Machine-learning estimates, not calculations

{"formula": "CuAu(101) on Li3PO4(010) (lithiophosphate structure)", "xc": "ML-r²SCAN+rVV10", "remark": "this method failed a lab check: a work of adhesion's change between two substrates", "W_sep [J/m^2]": 0.6}